Estimated by a model fitted to DFT

ML-predicted HSE06 predicts that a nearest-neighbor pair of a nickel interstitial and selenium replacing an oxygen atom in anatase TiO2 has a binding energy (positive if they attract) (Se_O(+4) + Ni_i(+2) → Se_O–Ni_i(+6)) of -0.59 eV.
ML-predicted HSE06 predicts that substitutional Ga on the S site as a nearest neighbour of the P_S substitutional defect in bulk 2H-MoS2 has a binding energy (positive if they attract) (Fermi level at the conduction band's bottom) of -0.1 eV.
ML-estimated HSE06 predicts that the Mo_La-Ni_La pair in hexagonal La2O3 has a complex binding energy for total charge +1 of 0.66 eV.
ML-predicted HSE06 gives a single Ga atom replacing As next to the Re-on-Ga substitution in zinc-blende GaAs a binding energy (positive if they attract) (between neutral defects) of 1.86 eV.
surrogate HSE06 gives a nearest-neighbor pair of Re replacing an Al atom and a C atom occupying an O site in theta-Al2O3 an energy gain upon C_O(0) + Re_Al(+1) → C_O–Re_Al(+1) of 1.72 eV.
surrogate HSE06 gives Mn on Hf's site next to interstitial Ni in ferroelectric orthorhombic HfO2 a binding energy associated with Mn_Hf(+1) + Ni_i(+3) → Mn_Hf–Ni_i(+4) of 0.22 eV.
ML-HSE06 gives Si occupying one N site directly beside one Sr atom in place of a host Si atom in β-Si3N4 a complex binding energy, Si_N(+1) + Sr_Si(0) → Si_N–Sr_Si(+1) of 3.97 eV.
ML-HSE06 predicts that the complex formed by a Na substitutional on Cu and a vanadium interstitial defect in cuprite Cu$_2$O has an E$_b$ for (Na$_\text{Cu}$-vanadium$_\text{i}$)[0] formed from Na$_\text{Cu}$[0] + vanadium$_\text{i}$[0] (> 0 is attractive) of 0.23 eV.
surrogate HSE06 gives substitutional Sc on the Si sublattice next to an extra, interstitial K atom in 4H-SiC a binding energy of the neutral pair of 3.48 eV.
ML-HSE06 predicts that Be replacing a Ga atom paired with an I atom occupying an O site in beta-Ga2O3 (space group C2/m) has a neutral binding energy of 4.5 eV.
estimated HSE06 gives Be at a site normally held by Si adjacent to Ge occupying one Si site in alpha-quartz SiO2 (space group P3221) a binding energy for E_F pinned at the valence band's top of 0.29 eV.
ML-predicted HSE06 gives the nearest-neighbour pair of As on the Sr sublattice and substitutional Mg on the Sr site in tetragonal SrTiO3 (space group I4/mcm) a neutral-state association energy of 0.08 eV.
ML-HSE06 gives a Br atom occupying a N site paired with an extra, interstitial Cu atom in wurtzite GaN (space group P63mc) a binding energy at E_F = the valence band's top of -1.37 eV.
ML-HSE06 gives the Ag_Zn-Cu_Zn pair in wurtzite ZnO (space group P63mc) a binding energy in the neutral charge state of 0.26 eV.
ML-HSE06 predicts that one Ag atom in place of a host Si atom next to Mn at an interstitial site in diamond cubic Si (space group Fd-3m) has a charge-conserving binding energy for Ag_Si(0) + Mn_i(+2) → Ag_Si–Mn_i(+2) of 1.08 eV.
estimated HSE06 predicts that a single Nb atom replacing Y and substitutional Ga on the Y site side by side in cubic Y2O3 (space group Ia-3) has a binding energy at E_F = mid-gap of 0.48 eV.
ML-HSE06 gives a complex of Cd replacing Ga and the vanadium interstitial in zinc-blende GaP (space group #216) a binding energy (positive if they attract) (Fermi level at the conduction band's bottom) of 0.23 eV.
ML-predicted HSE06 gives the Se_O-Be_i pair in ceria (CeO2) (space group Fm-3m) a pair binding energy for a Fermi level at mid-gap of 0.4 eV.
ML-predicted HSE06 gives a complex of a Mg_Ga substitution and tin substituting for indium in InGaZnO4 (space group P2/m) (an ordered alloy) a neutral binding energy of 2.91 eV.
ML-estimated HSE06 predicts that a single O atom replacing Si directly beside an extra Mn atom between lattice sites in zinc-blende SiGe (space group F-43m) (an ordered alloy) has an association energy for O_Si(0) + Mn_i(+1) → O_Si–Mn_i(+1) of 1.52 eV.
surrogate HSE06 predicts that a vacancy of Zn next to interstitial O in ZnTe (space group F-43m) has a pair binding energy at total charge -2 of 0.2 eV.
surrogate HSE06 predicts that a nearest-neighbor pair of Zn substituting for Ge and N replacing an O atom in rutile GeO2 has a binding energy (attraction positive) for N_O(-1) + Zn_Ge(-2) → N_O–Zn_Ge(-3) of -1.23 eV.
ML-HSE06 predicts that a complex of Y on the Ge site and interstitial H in diamond-cubic Ge has a binding energy (positive if they attract) (Y_Ge(-1) + H_i(+1) → Y_Ge–H_i(0)) of 0.83 eV.
ML-HSE06 predicts that P on O's site next to Si on In's site in bixbyite In2O3 has a complex binding energy, P_O(-1) + Si_In(+1) → P_O–Si_In(0) of 1.24 eV.